Learned estimates of DFT results for known or invented materials (not first-principles results):

ML-DFT-HSE06 run on GaTaF6 (Ia-3) finished: estimated energy gap = 5.23 eV
ML-DFT-HSE06 run on H45C25N4ClO4 (C2/c) finished: estimated energy gap = 5.06 eV